Estimates, from a fitted model

ML-estimated enthalpy of formation [eV/at.]:
Sr₂GeO₄ is -2.86
Tb2Pt2O7 is -2.23
Ba₉B₂C₄Cl₈ is -1.63
YNi₄Zr is -0.50
Zr₃Te is -0.65
Ni₄Si₆₀ is -0.03
NdISe is -1.96
BrEu3S4 is -2.19